| Formula | Symmetry | Functional | Remark | Result |
|---|---|---|---|---|
| hexagonal Pt3SrZn2(21-31) slab | No. 191 | ML-RPBE | - | ΔE_H (RPBE) -0.52 eV |
| melt-quenched amorphous Hf29.8Al4.8Si2.6O43.9N18.8 | - | ML-r2SCAN with HSE06's shift | a learned potential made the glass; this method failed a lab check | estimated Tauc bandgap Eg 3.82 eV |
| In0.75Al0.125Ga0.125As/In0.25Al0.1875Ga0.5625As grown on InP(001) | - | ML-HSE06+SOC | this method failed a lab check | valence-band edge of In0.75Al0.125Ga0.125As above that of In0.25Al0.1875Ga0.5625As 0.01 eV |
| W3Cr deposited on amorphous ZrO2 | - | ML-r2SCAN meta-GGA | a learned potential made the glass; this method failed a lab check | effective work function of the metal on the dielectric 4.04 eV |